# Machine-learning estimates for possibly hypothetical materials

* Sb(0001) on a Li2SiO3(100) substrate: ML-r2SCAN+rVV10 with HSE06 band edges electron barrier 4.4 eV
* GaAgPd6 [I4/mmm, tetragonal], (110) slab: ML-r²SCAN work function 4.8 eV
* AgBiCu23As7S32 [Cm], Ag migration by the vacancy mechanism, charge: 1, path: the easiest: ML-HSE06 on a learned potential's paths migration barrier 0.9 eV
* K2MgO2 [Pbcn, orthorhombic], Cl_O: ML-HSE (remark: further charges may be stable) transition level above valence band (+1/0) 4.4 eV